Estimated by a model fitted to DFT

| Compound | Functional | Remark | Result |
|---|---|---|---|
| R-3m MgAl2Se4(0001)/F-43m BeTe(111)B junction | surrogate r2SCAN+rVV10 | - | work of separation per unit area 0.23 J/m² |
| Pnma Cr3C(011)/I41/a CaWO4(001) junction | surrogate r2SCAN+rVV10 | this method failed a lab check: work of separation | work of separation per unit area 1.89 J/m² |
| Ga(010) on CaF2(110) (fluorite structure) | surrogate r2SCAN+rVV10 | this method failed a lab check: a work of adhesion's change between two substrates | interface separation energy 0.38 J/m² |
| Fm-3m Ag(111)/I41/amd Mo2N(100) junction | surrogate r2SCAN+rVV10 | - | work of separation per unit area 2.25 J/m² |
| I4/mmm Y2BiO2(101)/Pa-3 MgTe2(110) junction | surrogate r2SCAN+rVV10 | this method failed a lab check: work of separation | work of separation per unit area 1.66 J/m² |
| interface between Sc(0001) and Ga2O3(0001) (corundum structure) | surrogate r2SCAN+rVV10 | this method failed a lab check: a work of adhesion's change between two substrates | interface separation energy 3.08 J/m² |
| Fm-3m LaS(100)/I4/m Ti5Se4(110) junction | surrogate r2SCAN+rVV10 | - | work of separation per unit area 0.96 J/m² |
| P42/mnm IrO2(100)/Ia-3 Gd2O3(110) junction | surrogate r2SCAN+rVV10 | this method failed a lab check: work of separation | work of separation per unit area 2.56 J/m² |